Machine-learning estimates, not calculations

## beta-gallium sesquioxide (C2/m, #12), Cl at the O position neighboring Li at the Ga position
ML-estimated HSE results
E_b (Cl_O[+1] + Li_Ga[-2] → (Cl_O–Li_Ga)[-1], positive means attraction): 1.67 eV

## wurtzite zinc monoxide (P6₃mc, #186), C at the O position neighboring Mg at the Zn position
ML-estimated HSE results
E_b (C_O[0] + Mg_Zn[0] → (C_O–Mg_Zn)[0], positive means attraction): -0.35 eV

## monoclinic hafnium(IV) oxide, antisite Hf on the O sublattice neighboring Sn at the Hf position
ML-estimated HSE results
E_b (Fermi level at the host's own trapped hole's level, positive means attraction): 0.42 eV

## theta-aluminum(III) oxide, Nb at the Al position neighboring an O monovacancy
ML-HSE results
E_b (Nb_Al[0] + V_O[0] → (Nb_Al–V_O)[0], positive means attraction): 0.95 eV

## zinc blende gallium monoarsenide, Zr at the Ga position neighboring a Ga monovacancy
ML-predicted HSE results
E_b (Fermi energy at the valence band edge, positive means attraction): 0.27 eV

## c-elemental silicon, Cl at a substitutional site neighboring an interstitial Mn atom
ML-predicted HSE results
E_b (Cl_Si[+1] + Mnᵢ[+1] → (Cl_Si–Mnᵢ)[+2], positive means attraction): 1.11 eV

## wurtzite gallium mononitride (P6₃mc, #186), Fe at the Ga position neighboring a native Ga interstitial
ML-estimated HSE results
E_b (neutral defects, positive means attraction): 2.39 eV